Machine-learning estimates, not calculations

A Ga-site vacancy paired with Be in an interstitial position (V_Ga–Be_i) in wurtzite GaN was studied in ML-predicted HSE (remark: shallow levels aren't counted), where its (+/0) donor level above the valence band equals 0.61 eV.

Within ML-HSE, substitutional Ba on the Zr site paired with substitutional Ca on the Zr site (Ba_Zr–Ca_Zr) in monoclinic ZrO2 (space group P21/c, monoclinic) (remark: shallow levels aren't counted) is found to have a (0/2-) transition level above the valence band of 1.53 eV.

Substitutional As on the O site paired with Na in an interstitial position (As_O–Na_i) in sinoite (Si2N2O) was studied in surrogate HSE (remark: shallow levels aren't counted), where its (+/0) donor level above the valence band equals 1.84 eV.

Substitutional Nb on the Hf site paired with Cr in an interstitial position (Nb_Hf–Cr_i) in monoclinic HfO2 was studied in estimated HSE (remark: shallow levels aren't counted), where its (+/0) donor level above the valence band equals 3.75 eV.

Substitutional Be on the Si site paired with substitutional F on the O site (Be_Si–F_O) in α-quartz SiO2 (space group P3221, trigonal) was studied in ML-estimated HSE (remark: shallow levels aren't counted), where its (+/0) donor level above the valence band equals 0.77 eV.

Within ML-estimated HSE, substitutional P on the Si site paired with Cr in an interstitial position (P_Si–Cr_i) in beta-Si3N4 (remark: shallow levels aren't counted) is found to have a (3+/2+) triple donor level above the valence band of 0.5 eV.

Within estimated HSE, substitutional Be on the In site paired with substitutional F on the O site (Be_In–F_O) in bixbyite In2O3 (remark: shallow levels aren't counted) is found to have a (+/0) donor level above the valence band of 0.75 eV.

Substitutional Cd on the Al site paired with substitutional Li on the La site (Cd_Al–Li_La) in rhombohedral LaAlO3 was studied in ML-HSE (remark: shallow levels aren't counted), where its (+/0) donor level above the valence band equals 0.44 eV.